Within ML-r2SCAN, Ta4GeAlC2 [P-6m2] is found to have a lowest of the three principal unscreened plasma energies of 2.63 eV.
Within ML-r2SCAN with HSE06 band edges, Al incorporated on the Be sublattice (AlBe) in BeSn3S4 [P-43m, cubic] (defect formation energy minimized over growth conditions) (remark: further charges may be stable) is found to have an E_f(q = -1, E_F = E_VBM) of 2.33 eV.
Within ML-r2SCAN+rVV10, CuAs [Pmma, orthorhombic] is found to have a plasmonic quality factor −ε_1/ε_2 at 633 nm of 0.18.
Within ML-HSE06, Mg3CoAlTe4 [I-4m2, tetragonal] is found to have a predicted smallest direct gap of 2.08 eV.
SrCu2Al2 [I4/mmm] was studied in ML-r2SCAN, where its E_coh with spin-orbit coupling equals 3.59 eV per atom.
Within ML-r2SCAN+U and HSE06, Ce3O4Br [Cmcm, orthorhombic] is found to have a real part of the refractive index of 1.98.
Within ML-r2SCAN+rVV10 shifted to the HSE06 gap, C9H24CoNP2S [P-1, triclinic] is found to have a long-wavelength index of refraction of 1.75.
Within ML-r2SCAN, Ca6Mg9Ga5N15 [P2_12_12_1, orthorhombic] is found to have a frequency ω of the strongest infrared-active mode of 476 1/cm.
Cs2TeI4Br2 [I4/mmm, tetragonal] was studied in ML-r2SCAN and r2SCAN+rVV10, where its birefringence equals 0.491.
Mg14BaVO16 [Pmmm, orthorhombic] was studied in ML-r2SCAN+U, where its maximum spin moment within an atomic sphere equals 2.16 Bohr magnetons.
Within ML-r2SCAN, against HSE06's band edges, Be incorporated on the Ga sublattice (BeGa) in Ag2Ga2SeS3 [C2, monoclinic] is found to have a deepest defect energy level (above the VBM or below the CBM, whichever is closer) of 0.283 eV.
Within ML-r2SCAN+rVV10, RbGdTe4 [P4/nbm] is found to have a vibrational free energy F_vib at T = 50 K of 15.2 meV/atom.